# Predictions of a model fitted to DFT for materials that may not exist

ML-r2SCAN+rVV10 predicts that a cubic aluminum(111)/monoclinic calcium titanium silicate (100) junction (remark: this method failed a lab check) has a W_sep of 0.83 J m⁻².

ML-r2SCAN+rVV10 predicts that a cubic sodium(110)/cubic gold(111) junction (remark: this method failed a lab check) has a W_sep of 1.61 J m⁻².

ML-r2SCAN+rVV10 gives a cubic lithium chloride (100)/tetragonal Cu2CdSnTe4(101) junction (remark: this method failed a lab check) a W_sep of 0.17 J m⁻².

ML-r2SCAN+rVV10 predicts that Fm-3m PbSe(100) on P-3m1 La2O3(0001) (remark: this method failed a lab check) has a W_sep of 0.55 J m⁻².

ML-r2SCAN+rVV10 predicts that an orthorhombic nickel diantimonide (010)/rhombohedral RbPrSe2(10-11) junction, lattice match 2 (remark: this method failed a lab check) has a W_sep of 0.43 J m⁻².

ML-r2SCAN+rVV10 predicts that an orthorhombic thallium fluoroberyllate (001)/cubic germanium(111) junction (remark: this method failed a lab check) has a W_sep of 0.63 J m⁻².

ML-r2SCAN+rVV10 predicts that an orthorhombic antimony trisulfide (100)/diphosphorus triselenide (100) [Pnma] junction (remark: this method failed a lab check) has a W_sep of 0.24 J m⁻².

ML-r2SCAN+rVV10 predicts that a hexagonal zinc(0001)/cubic TmNiSb(100) junction (remark: this method failed a lab check) has a W_sep of 1.78 J m⁻².

ML-r2SCAN+rVV10 predicts that a tetragonal HgCdTe2(001) [zincblende (100)]/cubic platinum(100) junction (remark: this method failed a lab check) has a W_sep of 2.14 J m⁻².

ML-r2SCAN+rVV10 gives an orthorhombic Ag2BaSnSe4(010)/SrAs2O6(100) [Pa-3] junction (remark: this method failed a lab check) a W_sep of 0.76 J m⁻².

ML-r2SCAN+rVV10 predicts that F-43m CdS(110) on P63/mmc MoS2(0001) (remark: this method failed a lab check) has a W_sep of 0.25 J m⁻².

ML-r2SCAN+rVV10 predicts that Fd-3m MgIn2S4(100) on F-43m SiC(110) (remark: this method failed a lab check) has a W_sep of 1.67 J m⁻².

ML-r2SCAN+rVV10 gives Pm-3m TiTc(100) on P63/mmc NiSb(10-10) (remark: this method failed a lab check) a W_sep of 3.25 J m⁻².

ML-r2SCAN+rVV10 predicts that an orthorhombic calcium titanate (100)/monoclinic tantalum oxynitride (111) junction (remark: this method failed a lab check) has a W_sep of 2.09 J m⁻².

ML-r2SCAN+rVV10 predicts that an orthorhombic zinc germanium nitride (010)/tetragonal Cr5B3(001) junction (remark: this method failed a lab check) has a W_sep of 4.50 J m⁻².

ML-r2SCAN+rVV10 gives an orthorhombic ZrPtGe(001)/cubic zirconium nitride (100) junction (remark: this method failed a lab check) a W_sep of 2.45 J m⁻².

ML-r2SCAN+rVV10 predicts that a hexagonal potassium arsenide (10-10)/cubic strontium titanate (110) junction (remark: this method failed a lab check) has a W_sep of 0.53 J m⁻².

ML-r2SCAN+rVV10 gives a tetragonal lead chlorofluoride (001)/orthorhombic V3B4(110) junction (remark: this method failed a lab check) a W_sep of 0.82 J m⁻².

ML-r2SCAN+rVV10 gives a cubic palladium(111)/orthorhombic barium disilicate (100) junction (remark: this method failed a lab check) a W_sep of 0.55 J m⁻².

ML-r2SCAN+rVV10 predicts that a cubic xenon(111)/hexagonal BaAgSb(10-10) junction (remark: this method failed a lab check) has a W_sep of 0.14 J m⁻².

ML-r2SCAN+rVV10 gives Fm-3m Co2FeAl(100) on Cmcm AgCuS(110), fit 2 (remark: this method failed a lab check) a W_sep of 2.49 J m⁻².

ML-r2SCAN+rVV10 gives a cubic strontium oxide (100)/cubic silicon(111) junction, lattice match 2 (remark: this method failed a lab check) a W_sep of 1.36 J m⁻².

ML-r2SCAN+rVV10 predicts that a hexagonal zinc(0001)/trigonal lanthanum oxide (0001) junction, lattice match 3 (remark: this method failed a lab check) has a W_sep of 0.67 J m⁻².

ML-r2SCAN+rVV10 predicts that a hexagonal YGa2(10-11)/trigonal Ni2In3(01-11) junction (remark: this method failed a lab check) has a W_sep of 1.92 J m⁻².

ML-r2SCAN+rVV10 predicts that a cubic lithium bromide (100)/tetragonal cadmium tin arsenide (110) junction (remark: this method failed a lab check) has a W_sep of 0.26 J m⁻².

ML-r2SCAN+rVV10 predicts that a cubic scandium trialuminide (100)/cubic LaPt2(100) junction, lattice match 2 (remark: this method failed a lab check) has a W_sep of 3.13 J m⁻².

ML-r2SCAN+rVV10 predicts that a hexagonal chromium antimonide (0001)/tetragonal AlGaAs2(112) [zincblende (110)] junction, lattice match 3 (remark: this method failed a lab check) has a W_sep of 1.80 J m⁻².

ML-r2SCAN+rVV10 predicts that a tetragonal Ti5Te4(110)/cubic iron disulfide (100) junction (remark: this method failed a lab check) has a W_sep of 1.03 J m⁻².

ML-r2SCAN+rVV10 predicts that a tetragonal TaRu(111)/rhombohedral gallium oxide (0001) junction (remark: this method failed a lab check) has a W_sep of 2.85 J m⁻².

ML-r2SCAN+rVV10 gives Fm-3m Cu(111) on Aea2 Si2CN4(100) (remark: this method failed a lab check) a W_sep of 1.31 J m⁻².

ML-r2SCAN+rVV10 gives a monoclinic lanthanum oxyorthosilicate (100)/trigonal Ag2BaS2(0001) junction (remark: this method failed a lab check) a W_sep of 0.88 J m⁻².

ML-r2SCAN+rVV10 predicts that a cubic strontium oxide (100)/hexagonal tantalum diboride (10-12) junction (remark: this method failed a lab check) has a W_sep of 1.81 J m⁻².